Surrogate-model predictions

α-quartz silicon(IV) oxide [P3$_2$21, #154], Al$_\text{Si}$–Te$_\text{O}$ by ML-HSE06 (remark: shallow levels aren't counted) → transition level ε(0/1+) measured down from the CBM 5.26 eV
rhombohedral LaAlO3 [R-3c], Li on Al's site next to Mg on Al's site by surrogate HSE06 (remark: shallow levels aren't counted) → transition level ε(1+/2+) measured down from the CBM 5.2 eV
antiferrodistortive strontium titanium trioxide, W$_\text{Sr}$–Be$_\text{i}$ by ML-HSE06 (remark: shallow levels aren't counted) → transition level ε(1+/2+) measured down from the CBM 0.17 eV
molybdenite (moly disulfide) [P6$_3$/mmc, #194], Be$_\text{Mo}$–Ni$_\text{i}$ by ML-predicted HSE06 (remark: shallow levels aren't counted) → transition level ε(1−/0) measured down from the CBM 1.1 eV
wurtzite AlN [P63mc], interstitial N next to interstitial Na by surrogate HSE06 (remark: shallow levels aren't counted) → transition level ε(1+/2+) measured down from the CBM 4.31 eV
4H-SiC [P63mc], Bi on C's site next to Cl on C's site by ML-predicted HSE06 (remark: shallow levels aren't counted) → transition level ε(2−/1−) measured down from the CBM 0.04 eV
monoclinic zirconium(IV) oxide, Lu$_\text{Zr}$–Cl$_\text{i}$ by ML-HSE06 (remark: shallow levels aren't counted) → transition level ε(0/1+) measured down from the CBM 4.46 eV
hexagonal germanium(IV) oxide, Ag$_\text{Ge}$–Mg$_\text{Ge}$ by estimated HSE06 (remark: shallow levels aren't counted) → transition level ε(2−/1−) measured down from the CBM 2.07 eV
ordered Hf$_{0.5}$Zr$_{0.5}$O$_2$ [Pc, #7], Si$_\text{Zr}$–Ta$_\text{Hf}$, ordered alloy structure by estimated HSE06 (remark: shallow levels aren't counted) → transition level ε(2−/1−) measured down from the CBM 0.42 eV
baddeleyite-type hafnium(IV) oxide, N$_\text{O}$–V$_\text{O}$ by ML-HSE06 (remark: shallow levels aren't counted) → transition level ε(1+/4+) measured down from the CBM 4.38 eV
diamond cubic Si [Fd-3m], interstitial Co next to interstitial Co by estimated HSE06 (remark: shallow levels aren't counted) → transition level ε(1+/2+) measured down from the CBM 0.5 eV
2H-tungsten(IV) sulfide [P6$_3$/mmc, #194], O$_\text{S}$–Sc$_\text{W}$ by ML-HSE06 (remark: shallow levels aren't counted) → transition level ε(2−/1−) measured down from the CBM 0.77 eV
CuAu-I ordered In$_{0.5}$Ga$_{0.5}$As, Mn$_\text{Ga}$–V$_\text{In}$, ordered alloy structure by estimated HSE06 (remark: shallow levels aren't counted) → transition level ε(0/1+) measured down from the CBM 0.49 eV
gallium monoarsenide, Se$_\text{As}$–N$_\text{i}$ by surrogate HSE06 (remark: shallow levels aren't counted) → transition level ε(0/1+) measured down from the CBM 1.21 eV
β-trisilicon tetranitride, In$_\text{Si}$–V$_\text{N}$ by ML-HSE06 (remark: shallow levels aren't counted) → transition level ε(1−/0) measured down from the CBM 2.35 eV
ceria (ceric oxide) [Fm$\bar{3}$m, #225], As$_\text{Ce}$–Fe$_\text{i}$ by estimated HSE06 (remark: shallow levels aren't counted) → transition level ε(4+/5+) measured down from the CBM 2.66 eV